crystal, symmetry, system, method, remark, result
calcium iridium palladium silicide Ca2IrPdSi2, "Pmc21, orthorhombic", -, ML-r2SCAN, -, free-carrier plasma frequency 3.0 eV
ZrIr3 on CdS(10-10), -, -, ML-r2SCAN, -, energy per unit interface area 0.6 J m-2
lanthanum magnesium nitride LaMg4N4, "I4/m, tetragonal", (001) surface plane, ML-r2SCAN, -, surface energy γ 0.9 J m-2
Ca2Mg4Al3Co5Pt6, "I4/mmm, tetragonal", -, ML-r2SCAN, -, predicted electronic band gap 0.0 eV
LaP3O9, "Cc, monoclinic", -, "ML-HSE06, on the structure from r2SCAN+rVV10", -, electronic contribution to the relative permittivity at the HSE06 level 2.5
ZrC (100) contact to α-In2Se3 monolayer (octahedral In down), -, -, ML-r2SCAN+rVV10 with HSE06 band edges, this method failed a lab check, n-type Schottky barrier -0.5 eV
rubidium erbium sulfide RbErS2, "R-3m, rhombohedral", -, ML-HSE06, -, high-frequency dielectric constant ε∞ 4.3
amorphous Sc30.2Si6.9Ta1.1O61.8, -, -, ML-r2SCAN, a learned potential made the glass, predicted electronic gap counting tail states 4.1 eV
Ge (001)–ZrSi interface, -, -, ML-r2SCAN, -, energy per unit interface area 0.9 J m-2
SbCuZn2W4O16, "P2/c, monoclinic", -, ML-HSE06, -, predicted electronic band gap 2.1 eV
RaScAgS3, Pm, -, ML-HSE06, -, predicted electronic band gap 1.9 eV
V-Ni compound VNi7, "Fm-3m, cubic", -, ML-r2SCAN, -, free-carrier plasma frequency 3.4 eV